Properties predicted by machine learning (not first-principles results).

crystal  space group  method  K0 [GPa]
HfZrSb4  I422  ML-r²SCAN+rVV10  93
MnAl2  I4/mmm  ML-r²SCAN  98